Properties predicted by machine learning for real and hypothetical materials (not calculations)

## Ba3Sb4 in Fdd2, (010)-oriented surface
ML-r²SCAN results
E_vac − E_VBM: 3.29 eV

## amorphous Ge47In43Ga10 oxide
ML-r2SCAN+rVV10 results
remark: a learned potential made the glass
modulus of elasticity in tension: 91 GPa

## monoclinic strontium zinc tungstate
ML-r²SCAN results
εs: 26.2

## Ga0.8125Al0.1875N/Al0.6875In0.3125N heterostructure (substrate: AlN(0001))
ML-HSE06+SOC results
remark: this method failed a lab check
VBO (Al0.1875Ga0.8125N relative to In0.3125Al0.6875N): -0.20 eV